Calculated results with some random noise added

polar orthorhombic HfO2, Be_i carrying total charge +2; approximate r2SCAN; migration barrier (along [0 0 1]): 1.03 eV
θ-Al2O3, interstitial As atom carrying total charge -1; approximate r2SCAN; migration enthalpy (along [0 1 0]): 0.27 eV